Machine-learning estimates, not calculations

crystal & system & method & binding energy of the +1 complex [eV] \\
\hline
wurtzite GaN & As atom occupying a N site next to Hf replacing a Ga atom & ML-estimated HSE06 & -0.17 \\